Rough figures, taken from calculations and perturbed at random

Crystal; Symmetry; Case; Functional; Result
AlAs; F-43m; S_As + V_As complex in charge state -2, zinc-blende; approximate HSE06; hopping barrier for long-range diffusion (in all three dimensions) 3.1 eV
Si3N4; -; +2 state of interstitial Ge, β-phase; approximate HSE06; hopping barrier for long-range diffusion (along [0 0 1]) 0.08 eV
bixbyite Sc2O3; -; Fe_Sc–V_Sc pair in charge state -3, unpaired electrons: 5; approximate r2SCAN; kinetic barrier to long-range diffusion (in all three dimensions) 2.07 eV
zinc-blende BAs; -; 0 state of Ge atom at an interstitial site; approximate r2SCAN; hopping barrier for long-range diffusion (in all three dimensions) 1.93 eV